A fitted model's guesses for materials that may not exist (not simulated directly):

We ran ML-r²SCAN+rVV10 with HSE06 band edges on tetragonal Ba3SiO5(001) deposited on SiO2(001) [P4_12_12] and found that its VBO (film relative to the substrate) is 4.09 eV.